{"compound": "orthorhombic Ru5 Sb1 Ti5", "space_group": "Cmcm", "method": "ML-r²SCAN", "minimum unscreened plasma energy over polarizations [eV]": 1.72}
{"compound": "LaCoNiSi2", "space_group": "P4/nmm", "method": "ML-r²SCAN", "minimum unscreened plasma energy over polarizations [eV]": 2.36}
{"compound": "orthorhombic As1 Cu3 Sr1", "space_group": "Imma", "method": "ML-r²SCAN", "minimum unscreened plasma energy over polarizations [eV]": 2.51}
{"compound": "tetragonal Nb8 Ni2 Sc1 Y1", "space_group": "P-4m2", "method": "ML-r²SCAN", "minimum unscreened plasma energy over polarizations [eV]": 2.84}
{"compound": "hexagonal Ge6 Rh1 Sb2", "space_group": "P-62m", "method": "ML-r2SCAN+rVV10", "minimum unscreened plasma energy over polarizations [eV]": 3.43}
{"compound": "hexagonal Al9 Ca1 Rh1", "space_group": "P63/mmc", "method": "ML-r²SCAN", "minimum unscreened plasma energy over polarizations [eV]": 3.96}
{"compound": "Ag3VAl8", "space_group": "R3m", "method": "ML-r²SCAN", "minimum unscreened plasma energy over polarizations [eV]": 2.62}
{"compound": "orthorhombic Cd2 Ce2 Cu6 Rh21 Sr9", "space_group": "Cmmm", "method": "ML-r²SCAN", "minimum unscreened plasma energy over polarizations [eV]": 1.50}
{"compound": "Mg8Ag2Ge", "space_group": "C2/m", "method": "ML-r²SCAN", "minimum unscreened plasma energy over polarizations [eV]": 4.65}
{"compound": "orthorhombic Bi2 O1 Sr3", "space_group": "Cmcm", "method": "ML-r2SCAN+rVV10", "minimum unscreened plasma energy over polarizations [eV]": 0.33}
{"compound": "Zr4PtS2", "space_group": "Cmcm", "method": "ML-r²SCAN", "minimum unscreened plasma energy over polarizations [eV]": 2.33}
{"compound": "Rh2SnP", "space_group": "P21/c", "method": "ML-r²SCAN", "minimum unscreened plasma energy over polarizations [eV]": 1.60}
{"compound": "Ti4V2Ga2Ge4C3", "space_group": "Cmc21", "method": "ML-r²SCAN", "minimum unscreened plasma energy over polarizations [eV]": 1.73}
{"compound": "tetragonal Ag2 Ga1 Si1 Te4", "space_group": "I-42m", "method": "ML-r2SCAN+rVV10", "minimum unscreened plasma energy over polarizations [eV]": 1.33}
{"compound": "orthorhombic Mg1 Y2", "space_group": "Cmcm", "method": "ML-r²SCAN", "minimum unscreened plasma energy over polarizations [eV]": 2.14}
{"compound": "tetragonal Ga2 Sn1 Ti5", "space_group": "I4/mmm", "method": "ML-r²SCAN", "minimum unscreened plasma energy over polarizations [eV]": 2.32}